# Predictions of a model fitted to DFT for known or invented materials (not first-principles results)

Compound & Method & Remark & Work of separation W$_{sep}$ [J/m²] \\
\hline
F-43m SiC(111)A on Pm-3m VIr3(111) & ML-r²SCAN+rVV10 & this method failed a lab check & 4.85 \\